Estimates for ideal, clean interfaces

Calculations on I-4 Ni3P (110) with a P6_3/mmc NbSe2 (0001) overlayer with ML-r2SCAN+rVV10 yield an ideal work of separation (W_sep) of 1.38 J m⁻².
With ML-r2SCAN+rVV10, we obtain for Pm-3m ScRh3 (111) with a Fm-3m Fe3Si (111) overlayer an ideal work of separation (W_sep) of 4.08 J m⁻².
Calculations on P-3m1 Nd2O3 (0001) with a C2/m Gd3BiO3 (20-1) overlayer with ML-r2SCAN+rVV10 yield an ideal work of separation (W_sep) of 1.34 J m⁻².
With ML-r2SCAN+rVV10, we obtain for Pnma BaCu2Se2 (001) with a Fm-3m Pt (111) overlayer (remark: this method failed a lab check: work of separation) an ideal work of separation (W_sep) of 2.35 J m⁻².
Calculations on F-43m CdTe (110) with a P6_3/mcm Hf5Al3N (10-10) overlayer with ML-r2SCAN+rVV10 (remark: this method failed a lab check: work of separation) yield an ideal work of separation (W_sep) of 1.46 J m⁻².
Calculations on Cmcm ZrSi2(021) on P4/mmm FeNi(100) with ML-r2SCAN+rVV10 yield an ideal work of separation (W_sep) of 3.87 J m⁻².
With ML-r2SCAN+rVV10, we obtain for R-3c InF3 (01-12) with a P-6m2 MoP (0001) overlayer (remark: this method failed a lab check: work of separation) an ideal work of separation (W_sep) of 2.23 J m⁻².
Calculations on Immm RbO (011) with a Pm-3m MgAu (111) overlayer with ML-r2SCAN+rVV10 (remark: this method failed a lab check: work of separation) yield an ideal work of separation (W_sep) of 0.45 J m⁻².
With ML-r2SCAN+rVV10, we obtain for I4/mmm Sr2ZnN2 (110) with a P6_3/mmc MoS2 (0001) overlayer an ideal work of separation (W_sep) of 0.5 J m⁻².
With ML-r2SCAN+rVV10, we obtain for Pbam Bi2Al4O9(010) on Pm-3m KMgH3(110) an ideal work of separation (W_sep) of 0.58 J m⁻².
With ML-r2SCAN+rVV10, we obtain for P6_3/mmc Be (0001) with a Pnma NiSi (111) overlayer an ideal work of separation (W_sep) of 3.16 J m⁻².
With ML-r2SCAN+rVV10, we obtain for Fe (110) on top of TiSi (210) (remark: this method has passed no lab check, and failed one on pairs that react) a separation work of 4.08 J m⁻².
With ML-r2SCAN+rVV10, we obtain for Cmmm BiTi8O7 (010) with a Pmmn Ag3Sn (100) overlayer an ideal work of separation (W_sep) of 1.46 J m⁻².
With ML-r2SCAN+rVV10, we obtain for Fd-3m Ge (110) with a P6_3/mmc MnSb (10-11) overlayer (remark: this method failed a lab check: work of separation) an ideal work of separation (W_sep) of 1.74 J m⁻².
Calculations on Pm-3m ZrRh3 (110) with a Pm-3m TiTc (111) overlayer with ML-r2SCAN+rVV10 yield an ideal work of separation (W_sep) of 5.25 J m⁻².
With ML-r2SCAN+rVV10, we obtain for P4/mbm Nb3Si2 (111) with a C2/m CuAl (10-1) overlayer an ideal work of separation (W_sep) of 3.39 J m⁻².